Surrogate-model predictions

[ML-estimated r2SCAN+rVV10] Au(111) on CaZrO3(001) (orthorhombic perovskite structure) (remark: this method failed a lab check: a work of adhesion's change between two substrates): interfacial cleavage energy = 0.9 J/m²
[ML-estimated r2SCAN+rVV10] Ti-terminated Ti2AlN(0001) with a Ti(0001) overlayer (remark: this method has passed no lab check, and failed one on pairs that react): interfacial cleavage energy = 4.6 J/m²
[ML-estimated r2SCAN+rVV10] Pnma Ni2Si(100) on Pbcn Mo2C(101): work of separation (WoS) = 4.5 J/m²
[ML-estimated r2SCAN+rVV10] P4/mmm TiAlN2(110) [rock salt (100)] on Pm-3m CoGa(110): work of separation (WoS) = 2 J/m²
[ML-estimated r2SCAN+rVV10] Cr(110) on NiSi2(111) (fluorite structure) (remark: this method has passed no lab check, and failed one on pairs that react): interfacial cleavage energy = 3.5 J/m²
[ML-estimated r2SCAN+rVV10] LaInO3(001) with a Be(0001) overlayer (remark: this method failed a lab check: a work of adhesion's change between two substrates): interfacial cleavage energy = 1.7 J/m²
[ML-estimated r2SCAN+rVV10] ZnF2(100) with an Al(111) overlayer (remark: this method has passed no lab check, and failed one on pairs that react): interfacial cleavage energy = 1 J/m²
[ML-estimated r2SCAN+rVV10] full-Heusler Co2MnSn(100) on a 3C-Ag(111) substrate: work of separation (WoS) = 2.8 J/m²
[ML-estimated r2SCAN+rVV10] hexagonal TaB2(0001) on a tetragonal TiAl3(112) substrate: work of separation (WoS) = 4.4 J/m²
[ML-estimated r2SCAN+rVV10] cubic TaC(100) on a cubic LuPd(100) substrate: work of separation (WoS) = 2.8 J/m²
[ML-estimated r2SCAN+rVV10] body-centered cubic V(110) on an anti-Ruddlesden-Popper Na4OI2(001) substrate (remark: this method failed a lab check: work of separation): work of separation (WoS) = 0.5 J/m²
[ML-estimated r2SCAN+rVV10] P63/mmc Ti2AlN(0001) on Im-3m Na(110): work of separation (WoS) = 1.6 J/m²